A (010)-oriented surface of Y2Zr2O7 (yttrium zirconate) (C2/m) (from the bulk band edges) was studied in ML-r2SCAN meta-GGA, where its valence band maximum below the vacuum level equals 5.91 eV.
Within ML-r2SCAN+U, Cr2O4Sr (Cmcm) is found to have an electron effective mass m* of 2.57 m0.
a PbSnO3/LaAlO3 heterostructure (substrate: LaAlO3(001)) was studied in an ML model of a dielectric-dependent hybrid with spin–orbit coupling (remark: this method failed a lab check), where its CBO (LaAlO3 relative to PbSnO3) equals 1.74 eV.
Within ML-r2SCAN meta-GGA, amorphous hafnium lanthanum aluminum oxynitride (La/(Hf+La+Al) = 0.28, Al/(Hf+La+Al) = 0.06, N/(N+O) = 0.26) (remark: a learned potential made the glass) is found to have a dielectric constant κ (static) of 22.5.
a-Si0.42Al0.39La0.19O1.71 was studied in ML-r2SCAN+rVV10 (remark: a learned potential made the glass), where its density ρ equals 3.49 g/cm³.
A S self-interstitial (S(i)) in Ba2N2O7S6W3 (P-1) was studied in ML-HSE06 hybrid DFT (remark: further charges may be stable), where its E(0/+) - E_VBM equals 0.73 eV.
Within ML-r2SCAN+rVV10, C2H18N8O8P2 (P21) is found to have a hole eff. mass of 8.3 m0.
an AlGaN (Al fraction 0.375)/InAlN (In fraction 0.25) heterostructure (substrate: In0.3125Al0.6875N(0001)) was studied in ML-HSE06 with spin–orbit coupling (remark: this method failed a lab check), where its CBO (In0.25Al0.75N relative to Al0.375Ga0.625N) equals -0.22 eV.
a-Ta0.27As0.48Se0.25 was studied in ML-r2SCAN meta-GGA (remark: a learned potential made the glass), where its dielectric constant κ (static) equals 17.4.
A (111)-oriented surface of HfMgO12Si3Sr3 (Ia-3) was studied in ML-r2SCAN meta-GGA, where its valence band maximum below the vacuum level equals 5.45 eV.
Within ML-r2SCAN meta-GGA, HfCuLi4 (C2/m) is found to have a ħω_p of 3.85 eV.
Within ML-r2SCAN+rVV10, 1L-WSSe (Se side down) contacted by Zn (0001) is found to have an energy per unit area to separate the interface into unrelaxed slabs of 0.43 J m-2.